Output of a DFT surrogate for materials that may not exist (not first-principles results)

Calculations on amorphous Mo57Hf32Ti11 oxide with ML-DFT-r2SCAN (remark: a learned potential made the glass) yield a static dielectric constant of 14.1.